Machine-learning estimates, not calculations

Crystal & Functional & Remark & Interfacial work of separation [J/m²] \\
\hline
Ir$_3$Si$_4$(100) (Pnma) on Cd(10$\bar{1}$0) (P6$_3$/mmc) & ML-predicted r2SCAN+rVV10 & - & 1.98 \\
Pd$_2$Si(0001) (P$\bar{6}$2m) on TiSi(001) (Pnma) & ML-predicted r2SCAN+rVV10 & - & 3.05 \\
Nb$_3$Sn(111) (Pm$\bar{3}$n) on NiTe$_2$(0001) (P$\bar{3}$m1) & ML-predicted r2SCAN+rVV10 & - & 2.46 \\
LuIr$_2$(111) (Fd$\bar{3}$m) on TaSi$_2$(0001) (P6$_4$22) & ML-predicted r2SCAN+rVV10 & - & 5.21 \\
PrHg(110) (Pm$\bar{3}$m) on SiS$_2$(100) (Ibam) & ML-predicted r2SCAN+rVV10 & this method failed a lab check: work of separation & 0.89 \\
Ir(111) (Fm$\bar{3}$m) on TiSi$_2$(010) (Fddd) & ML-predicted r2SCAN+rVV10 & - & 5.19 \\
Cr$_3$C$_2$(001) (Pnma) on LaRh$_2$(100) (Fd$\bar{3}$m) & ML-predicted r2SCAN+rVV10 & - & 3.85 \\
Cu(100) (Fm$\bar{3}$m) on Sc$_2$O$_3$(100) (Ia$\bar{3}$) & ML-predicted r2SCAN+rVV10 & this method failed a lab check: work of separation & 1.15 \\
Pm-3m AuZn(100) on P42/mnm SnO2(100) & ML-predicted r2SCAN+rVV10 & this method failed a lab check: work of separation & 1.81 \\
YMg(100) (Pm$\bar{3}$m) on Co$_2$MnSi(110) (Fm$\bar{3}$m) & ML-predicted r2SCAN+rVV10 & - & 3.08 \\
CoPt(001) (P4/mmm) on IrO$_2$(101) (P4$_2$/mnm) & ML-predicted r2SCAN+rVV10 & - & 3.69 \\
P-4m2 Ga2AsP(100) [zincblende (110)] on Pnnm OsSb2(110) & ML-predicted r2SCAN+rVV10 & - & 0.82 \\
YZn(111) (Pm$\bar{3}$m) on Fe(110) (Im$\bar{3}$m) & ML-predicted r2SCAN+rVV10 & - & 3.27 \\
Cr$_3$Si(111) (Pm$\bar{3}$n) on NiSi$_2$(111) (Fm$\bar{3}$m) & ML-predicted r2SCAN+rVV10 & - & 4.4 \\
Fm-3m TaN(100) on R-3c IrF3(01-12) & ML-predicted r2SCAN+rVV10 & this method failed a lab check: work of separation & 2.57 \\
NaScO$_2$(10$\bar{1}$4) (R$\bar{3}$m) on Ca$_3$GeO(121) (Imma) & ML-predicted r2SCAN+rVV10 & - & 0.62 \\